| Crystal | Space group | Case | Functional | Remark | Result |
|---|---|---|---|---|---|
| Li2MgNi3O8 | R-3m | Gd on Ni's site | ML-r2SCAN with HSE06 band edges | further charges may be stable; 4f levels left out | transition level above valence band (0/-1) 1.4 eV |
| lanthanum cobalt arsenide (LaCo$_2$As$_3$) | No. 2 | - | ML-r2SCAN+rVV10 | - | shear modulus 54 GPa |
| sodium lutetium chloride (NaLu$_2$Cl$_7$) | No. 166 | - | ML-DFT-HSE06 | - | predicted band gap 6.2 eV |
| largely disordered Zr$_3$In/amorphous Al$_2$O$_3$ gate stack, with 2 interfacial O atoms per nm² | - | - | ML-DFT-r2SCAN | a learned potential made the glass | unrelaxed work of separation 3.1 J/m² |
| Li3Cd2Si2AgTe8 | C2/c | - | ML-r2SCAN+rVV10, quasi-harmonic to first order | - | mean linear thermal expansion at 300 K by r2SCAN 11 10⁻⁶/K |
| Si$_{28.3}$Mg$_{7.9}$Y$_{5.4}$O$_{29.8}$N$_{28.6}$ glass | - | - | ML-r2SCAN+rVV10 | a learned potential made the glass | Young's modulus 147 GPa |
| Ni3TiS4 | P-43m | - | ML-vdW-DF3-opt2 | - | energy of formation -0.7 eV per atom |
| NaBe2GaS4 | I-4 | - | ML-DFT-r2SCAN | - | electronic permittivity by r2SCAN 4.8 |
| amorphous Ni96B4 | - | - | ML-DFT-r2SCAN | a learned potential made the glass | density 8.9 g/cm³ |
| tantalum copper nickel germanide (TaCuNi$_4$Ge$_4$) | No. 6 | - | ML-DFT-r2SCAN | - | resistivity at 300 K 30 μΩ cm |
| BiAlO3 | Pcca | - | ML-DFT-HSE06 | - | electronic permittivity 4.1 |
| amorphous As29Ge61Si10 | - | - | ML-r2SCAN+D3 | a learned potential made the glass | formation energy -0.1 eV/atom |